Task: estimate the ML-r2SCAN+rVV10 with HSE06 band edges result for a Eu substitutional on Se (Eu(Se)) in PbSe (space group Fm-3m, cubic) (growth conditions giving the lowest defect formation energy) (remark: further charges may be stable).
Answer: formation energy at the VBM for charge state -1 2.1 eV

Q: What does ML-r2SCAN with HSE06 band edges give for K on Co's site in NaCoPtO4 (space group P4122) (in the growth that favours it most) (remark: further charges may be stable)?
A: The formation energy at the VBM for charge state -1 is 5.9 eV.

Task: estimate the ML-r2SCAN+rVV10 with HSE06 band edges result for interstitial H (H(i)) in ordered Ga0.5Al0.5Sb (space group R3m, rhombohedral) (growth conditions giving the lowest defect formation energy) (remark: further charges may be stable).
Answer: formation energy at the VBM for charge state -1 2.3 eV

Task: estimate the ML-r2SCAN with HSE06 band edges result for an O self-interstitial (O(i)) in Mg5Lu6O14 (space group P21/c, monoclinic) (growth conditions giving the lowest defect formation energy) (remark: further charges may be stable).
Answer: formation energy at the VBM for charge state -1 4.0 eV

Task: estimate the ML-r2SCAN with HSE06 band edges result for a C substitutional on As (C(As)) in In3YAs4 (space group P-43m, cubic) (growth conditions giving the lowest defect formation energy) (remark: further charges may be stable).
Answer: formation energy at the VBM for charge state -1 3.1 eV

Task: estimate the ML-r2SCAN+rVV10 with HSE06 band edges result for the Li vacancy (V(Li)) in LiCuBi2Te4 (space group I-4, tetragonal) (growth conditions giving the lowest defect formation energy) (remark: further charges may be stable).
Answer: formation energy at the VBM for charge state -1 0.5 eV

Q: What does ML-r2SCAN with HSE06 band edges give for a Li substitutional on Zn (Li(Zn)) in CuZn2AlS4 (space group I-42m, tetragonal) (growth conditions giving the lowest defect formation energy) (remark: further charges may be stable)?
A: The formation energy at the VBM for charge state -1 is 1.3 eV.

Q: What does ML-r2SCAN+rVV10 with HSE06 band edges give for a Li substitutional on Zn (Li(Zn)) in ZnBeS2 (space group Pmn21, orthorhombic) (growth conditions giving the lowest defect formation energy) (remark: further charges may be stable)?
A: The formation energy at the VBM for charge state -1 is 1.5 eV.

Task: estimate the ML-r2SCAN with HSE06 band edges result for an As substitutional on P (As(P)) in gamma-MnP4 (growth conditions giving the lowest defect formation energy) (remark: further charges may be stable).
Answer: formation energy at the VBM for charge state -1 2.0 eV

Q: What does ML-r2SCAN with HSE06 band edges give for a Ge substitutional on P (Ge(P)) in CdP2 (space group Pna21, orthorhombic) (growth conditions giving the lowest defect formation energy) (remark: further charges may be stable)?
A: The formation energy at the VBM for charge state -1 is 1.8 eV.

Task: estimate the ML-r2SCAN with HSE06 band edges result for the Zn vacancy (V(Zn)) in BeZn3S4 (space group P-43m, cubic) (growth conditions giving the lowest defect formation energy) (remark: further charges may be stable).
Answer: formation energy at the VBM for charge state -1 3.2 eV

Q: What does ML-r2SCAN with HSE06 band edges give for a F substitutional on Se (F(Se)) in YCuSe2 (space group C2/m, monoclinic) (growth conditions giving the lowest defect formation energy) (remark: further charges may be stable)?
A: The formation energy at the VBM for charge state -1 is 4.4 eV.

Q: What does ML-r2SCAN with HSE06 band edges give for the Li vacancy (V(Li)) in Li4Ta3NbO12 (space group R3, rhombohedral) (growth conditions giving the lowest defect formation energy) (remark: further charges may be stable)?
A: The formation energy at the VBM for charge state -1 is 3.1 eV.

Task: estimate the ML-r2SCAN with HSE06 band edges result for a B self-interstitial (B(i)) in Sr3B2S6 (space group C2/c, monoclinic) (growth conditions giving the lowest defect formation energy) (remark: further charges may be stable).
Answer: formation energy at the VBM for charge state -1 5.7 eV

Q: What does ML-r2SCAN+rVV10 with HSE06 band edges give for Pt on Te's site in MgZn4Te4Se (space group Imm2) (in the growth that favours it most) (remark: further charges may be stable)?
A: The formation energy at the VBM for charge state -1 is 3.4 eV.

Task: estimate the ML-r2SCAN with HSE06 band edges result for a Li substitutional on Zn (Li(Zn)) in Ag2ZnGeSe2Te2 (space group Pmn21, orthorhombic) (growth conditions giving the lowest defect formation energy) (remark: further charges may be stable).
Answer: formation energy at the VBM for charge state -1 0.4 eV

Task: estimate the ML-r2SCAN with HSE06 band edges result for a Cu self-interstitial (Cu(i)) in Cu3VS4 (space group P-43m, cubic) (growth conditions giving the lowest defect formation energy) (remark: further charges may be stable).
Answer: formation energy at the VBM for charge state -1 3.4 eV

Q: What does ML-r2SCAN with HSE06 band edges give for N on O's site in K5Y2Si4O13F (space group P21/m) (in the growth that favours it most) (remark: further charges may be stable)?
A: The formation energy at the VBM for charge state -1 is 4.6 eV.

Q: What does ML-r2SCAN with HSE06 band edges give for a Fe substitutional on S (Fe(S)) in Cu2CdSnSe2S2 (space group Fmm2, orthorhombic) (growth conditions giving the lowest defect formation energy) (remark: further charges may be stable)?
A: The formation energy at the VBM for charge state -1 is 2.6 eV.

Task: estimate the ML-r2SCAN with HSE06 band edges result for Ge on Hf's site in Zn2HfGeO6 (space group P4mm) (in the growth that favours it most) (remark: further charges may be stable).
Answer: formation energy at the VBM for charge state -1 4.7 eV

Task: estimate the ML-r2SCAN+rVV10 with HSE06 band edges result for a Sb substitutional on Te (Sb(Te)) in Hg2ZnSnTe4 (space group I-42m, tetragonal) (growth conditions giving the lowest defect formation energy) (remark: further charges may be stable).
Answer: formation energy at the VBM for charge state -1 0.8 eV

Q: What does ML-r2SCAN with HSE06 band edges give for Sr vacancy in Sr3GeO (space group Pm-3m) (in the growth that favours it most) (remark: further charges may be stable)?
A: The formation energy at the VBM for charge state -1 is 0.9 eV.

Task: estimate the ML-r2SCAN with HSE06 band edges result for a K antisite on the Rh site (K(Rh)) in KRhO2 (space group R-3m, rhombohedral) (growth conditions giving the lowest defect formation energy) (remark: further charges may be stable).
Answer: formation energy at the VBM for charge state -1 4.8 eV

Task: estimate the ML-r2SCAN with HSE06 band edges result for interstitial H (H(i)) in SnAg2Se2 (space group Pnma, orthorhombic) (growth conditions giving the lowest defect formation energy) (remark: further charges may be stable).
Answer: formation energy at the VBM for charge state -1 2.4 eV